Approximate values from a learned model (not simulated directly).

| compound | symmetry | method | magnetization M [μB per atom] |
|---|---|---|---|
| As₃InS₆ | R3m | ML-rev-vdW-DF2 | 0.000 |
| SnPt₆Cu₁₂ | R3̄ | ML-r²SCAN | 0.000 |